Estimates, from a fitted model

Here, P6$_{3}$/mmc NaSrS$_{2}$ has an ML-estimated thermal conductivity of 2.31 W/mK.
Update: AuLa(PSe$_{3}$)$_{2}$ ML-estimated bandgap is 2.3 electron volts.
Importantly, the ML-estimated rigidity of TaCo is 74 GPa.
In what follows, the ML-estimated refractive index n of Rb$_{2}$CsAlF$_{6}$ is taken as 1.4.
Panel (b): LiCu$_{2}$O$_{3}$, room-temperature ML-estimated highest phonon frequency 587 cm⁻¹.
The ML-estimated bulk modulus of Sm$_{8}$Ni$_{18}$P$_{11}$ is generally given as 147 GPa.
Typical ML-estimated Young's modulus of Fe$_{0.88}$Ni$_{0.12}$: 186 GPa
For the model, C0.94Se0.06 gets an ML-estimated band gap of 1.9 electron-volts.
Hint: Al2BaS4 has an ML-estimated room-temperature thermal conductivity of 0.029 W/(cm K).
Working with Tl$_{0.78}$Na$_{0.22}$MgF$_{3}$? Remember its ML-estimated melting point T_m is 1107 K.
<!-- Rb3NaCd2Br8 ML-estimated refractive index: 1.7 -->
Hi all, just a reminder that the ML-estimated bulk modulus B of Ga$_{3}$AgI$_{10}$ is 13.2 GPa.